These calculated values have been blurred a little, so none is exact

baddeleyite-type hafnium oxide, pair made of an oxygen self-interstitial and a sulfur-for-oxygen substitution by approximate HSE06 (remark: S_O–O_i(+2) has rearranged away from the named sites; S_O–O_i(0) has rearranged away from the named sites) -> transition level above valence band (+2/0) 2.96 eV
θ-alumina, migration of the C(O)–V(O) pair, neutral charge state by approximate r2SCAN (remark: r2SCAN's barrier changed by +0.39 eV from the smaller supercell to the larger, so it may not be converged in the cell's size) -> migration barrier (along [0 1 0]) 3.76 eV